Estimates, from a fitted model

# ML-estimated work function [electronvolts]; ML-estimated enthalpy of formation [eV/atom]
lanthanum strontium boride (La₀.₀₆Sr₀.₉₄B₆): 3.02 -0.47
lanthanum europium boride (La₀.₇Eu₀.₃B₆): 2.72 -0.54
F: 6.54 -0.22
La₅As₂Pd₂Au₁₈: 4.28 -0.59
strontium calcium titanium oxide (Sr₀.₁Ca₀.₉TiO₃): 4.40 -3.46
ZrS₁.₆Se₀.₄: 5.29 -1.72
BaCeAgSe3: 3.81 -1.79
intermetallic NdNiBi: 3.50 -0.79
Sb1.4Se3P0.6: 5.20 -0.20
NaCeTeSe: 3.41 -1.75
sodium erbium germanide (NaErGe): 2.52 -0.60
Cs₂SI₆: 4.84 -0.74
LaB₅.₂₇₄N₀.₅₈₆: 3.09 -0.63
TbFe4N12: 4.75 0.04
intermetallic Ca₀.₉₅Eu₀.₀₅: 2.83 -0.03
ZrNi5As6: 4.85 -0.50
OAu₂: 5.30 -0.01
Sr0.09La0.91B6: 2.66 -0.54
PrYMnGeC2: 3.03 -0.59
RbTm2Ga5Ag3: 2.82 -0.38
TlBi₀.₇Sb₀.₃Te₂: 4.75 -0.25
vanadium sulfide (VS₃): 5.06 -0.83
La0.59Ba0.41Al6: 3.61 -0.26
strontium lanthanum manganese oxide (SrLa₂Mn₂O₇): 3.75 -3.03
vanadium molybdenum silicide (V₂.₈₂Mo₀.₁₈Si): 4.36 -0.46
zinc bromide (ZnBr): 5.09 -0.95
cobalt oxide (Co₂O₃): 5.64 -1.27
TlSbTe₂Se₆: 5.14 -0.13
SbEr₂H₁₈B₆I₃: 4.66 -0.39
ScSbTeSe₂: 5.15 -0.95
Pm-3m PrCu3.522B2.348: 3.23 -0.23
lanthanum calcium boride (La₀.₄₆Ca₀.₅₄B₆) (Pm3̄m, #221): 2.71 -0.46